Estimated by a model fitted to DFT

We ran ML-r2SCAN+rVV10 on the NaTl-type LiGa(100)/bcc Cs(110) interface and found that its work of separation is 0.6 J/m².
When the hexagonal Nb₃S₄(10-10)/tetragonal InGaP₂(100) [zincblende (110)] interface is calculated with ML-r2SCAN+rVV10 (remark: this method failed a lab check: work of separation), the work of separation is 1.2 J/m².
We ran ML-r2SCAN+rVV10 on the orthorhombic Cu₂SnTe₃(010)/TiO₂(101) (I4₁/amd) interface (remark: this method failed a lab check: work of separation) and found that its work of separation is 0.3 J/m².
We ran ML-r2SCAN+rVV10 on the TiSi₂(021) (Cmcm)/cubic LaPb₃(110) interface and found that its work of separation is 1.7 J/m².
We ran ML-r2SCAN+rVV10 on Pnma MoGe2(101) on P213 PtAl(100) and found that its work of separation is 2.5 J/m².
When I4/mcm Ni2B(211) on Pm-3m ZrRh3(110) is calculated with ML-r2SCAN+rVV10, the work of separation is 4.1 J/m².
We ran ML-r2SCAN+rVV10 on the tetragonal SrMoO₄(112)/CdSb-type ZnAs(100) interface and found that its work of separation is 0.5 J/m².
When P63/mmc C(0001) on Im-3m V(100) is calculated with ML-r2SCAN+rVV10, the work of separation is 2 J/m².
We ran ML-r2SCAN+rVV10 on the tetragonal Ba₂Nb₅O₉(001)/cubic BaMoO₃(100) interface and found that its work of separation is 3.1 J/m².
We ran ML-r2SCAN+rVV10 on the cubic Si(111)/half-Heusler LiZnN(110) interface and found that its work of separation is 2.2 J/m².
We ran ML-r2SCAN+rVV10 on the orthorhombic CaAg(001)/cubic ScAs(100) interface and found that its work of separation is 1.3 J/m².
When the cubic Cu₃Au(110)/fcc Rh(111) interface is calculated with ML-r2SCAN+rVV10, the work of separation is 3.5 J/m².
When the cubic FeSi(100)/tetragonal Cu₂CdSiTe₄(001) interface is calculated with ML-r2SCAN+rVV10, the work of separation is 1.8 J/m².
When Fm-3m Rh2P(111) on Pbcn Mo2C(101) is calculated with ML-r2SCAN+rVV10, the work of separation is 3.9 J/m².
When the C15 YPt₂(100)/cubic SrTiO₃(110) interface is calculated with ML-r2SCAN+rVV10 (remark: this method failed a lab check: work of separation), the work of separation is 1.7 J/m².
When the orthorhombic Ru₅Si₃(010)/L21 Co₂MnAl(100) interface is calculated with ML-r2SCAN+rVV10, the work of separation is 4.4 J/m².
We ran ML-r2SCAN+rVV10 on the fcc Ag(111)/orthorhombic BaCO₃(100) interface (remark: this method failed a lab check: work of separation) and found that its work of separation is 0.5 J/m².
We ran ML-r2SCAN+rVV10 on the orthorhombic LaYO₃(110)/rhombohedral B₆As(01-12) interface and found that its work of separation is 1.7 J/m².
We ran ML-r2SCAN+rVV10 on the tetragonal FePt(101)/hexagonal BeO(0001)B interface (remark: this method failed a lab check: work of separation) and found that its work of separation is 1.2 J/m².
When Ag(001) on KBr(001) (rock salt structure) is calculated with ML-r2SCAN+rVV10 (remark: this method failed a lab check: a work of adhesion's change between two substrates), the work of separation is 0.4 J/m².
We ran ML-r2SCAN+rVV10 on the hexagonal InGaO₃(11-20)/tetragonal Ba₂CaWO₆(110) interface and found that its work of separation is 2 J/m².
We ran ML-r2SCAN+rVV10 on the WC-type ZrTe(10-11)/tetragonal YSi₂(101) interface and found that its work of separation is 1.9 J/m².
We ran ML-r2SCAN+rVV10 on the TiC(110)–Ni(001) interface (remark: this method has passed no lab check, and failed one on pairs that react) and found that its work of separation is 5 J/m².
When Pm-3m YMg(100) on P4/nmm PrOI(001) is calculated with ML-r2SCAN+rVV10 (remark: this method failed a lab check: work of separation), the work of separation is 0.5 J/m².